Machine-learning estimates, not calculations

estimated HSE06 gives the Cu_Zr-H_i pair in ZrSiO4 (I41/amd) a neutral complex dissociation energy of 6.28 eV. ML-HSE06 predicts that Ga on Sn's site next to interstitial Cr in alpha-SnO (P4/nmm) (remark: shallow levels aren't counted) has a transition level for +2/+1 relative to the VBM of 0.29 eV.